Machine-learning estimates, not calculations

Pm-3m BaSnO3(110) on P21/m TiS3(10-1); ML-r2SCAN+rVV10; work of separation (WoS) 0.77 J m⁻²
P-62m Pd2Ge(11-21) on Pnma Mg2SiO4(100); ML-r2SCAN+rVV10 (remark: this method failed a lab check: work of separation); work of separation (WoS) 1.04 J m⁻²
Fm-3m RbCl(100) on Cmce P(010); ML-r2SCAN+rVV10; work of separation (WoS) 0.24 J m⁻²
TiGe$_2$ (111)/Gd$_2$BiO$_2$ (101) interface; ML-r2SCAN+rVV10; work of separation (WoS) 1.19 J m⁻²
Cu$_3$Ge (001)/hexagonal NbN (10$\bar{1}$1) interface; ML-r2SCAN+rVV10; work of separation (WoS) 3.01 J m⁻²
Cu$_3$Au (100)/V$_2$GaC (0001) interface; ML-r2SCAN+rVV10; work of separation (WoS) 4.54 J m⁻²
Nb$_5$Se$_4$ (100)/InBi (001) interface; ML-r2SCAN+rVV10; work of separation (WoS) 0.37 J m⁻²
interface between NiAl (110) and M′-fergusonite-type YTaO$_4$ (010); ML-r2SCAN+rVV10 (remark: this method failed a lab check: a work of adhesion's change between two substrates); interfacial cleavage energy 0.68 J m⁻²
interface between K (110) and Sr-terminated orthorhombic perovskite-type SrHfO$_3$ (101); ML-r2SCAN+rVV10 (remark: this method failed a lab check: a work of adhesion's change between two substrates); interfacial cleavage energy 0.33 J m⁻²
In (110)/SrZnO$_2$ (001) interface; ML-r2SCAN+rVV10 (remark: this method failed a lab check: work of separation); work of separation (WoS) 1.04 J m⁻²
YB$_4$ (001)/PtO$_2$ (110) interface; ML-r2SCAN+rVV10 (remark: this method failed a lab check: work of separation); work of separation (WoS) 5.5 J m⁻²
interface between Cu (001) and B-terminated aluminium diboride-type MgB$_2$ (0001); ML-r2SCAN+rVV10 (remark: this method has passed no lab check, and failed one on pairs that react); interfacial cleavage energy 4.16 J m⁻²
AlAs (111)B/NiTiO$_3$ (0001) interface; ML-r2SCAN+rVV10; work of separation (WoS) 2 J m⁻²
Nb$_4$AlC$_3$ (0001)/PtCoO$_2$ (0001) interface; ML-r2SCAN+rVV10; work of separation (WoS) 7.09 J m⁻²
C2/m TaAs2(10-1) on Pm-3m NdZn(111); ML-r2SCAN+rVV10; work of separation (WoS) 2.38 J m⁻²
P63/mmc Mg(10-10) on Pnma GdScO3(100); ML-r2SCAN+rVV10 (remark: this method failed a lab check: work of separation); work of separation (WoS) 1.28 J m⁻²
Cu$_2$S (100)/LiZnN (110) interface; ML-r2SCAN+rVV10; work of separation (WoS) 0.78 J m⁻²
MgCu$_2$ (100)/Pt (111) interface; ML-r2SCAN+rVV10; work of separation (WoS) 3.89 J m⁻²
NbPd$_3$ (001)/hexagonal BN (0001) interface; ML-r2SCAN+rVV10 (remark: this method failed a lab check: work of separation); work of separation (WoS) 0.69 J m⁻²
LaGa$_2$ (10$\bar{1}$2)/Li$_3$TaO$_4$ (001) interface; ML-r2SCAN+rVV10 (remark: this method failed a lab check: work of separation); work of separation (WoS) 1.11 J m⁻²
Ru (10$\bar{1}$0)/PtSe$_2$ (0001) interface; ML-r2SCAN+rVV10; work of separation (WoS) 1.88 J m⁻²
TaSb$_2$ (001)/PtSn$_2$ (110) interface; ML-r2SCAN+rVV10; work of separation (WoS) 2.04 J m⁻²
NbGa$_3$ (001)/Ir$_2$Si (001) interface; ML-r2SCAN+rVV10; work of separation (WoS) 3.5 J m⁻²
I4/mmm In(001) on R-3m Sr2NBr(0001); ML-r2SCAN+rVV10 (remark: this method failed a lab check: work of separation); work of separation (WoS) 0.26 J m⁻²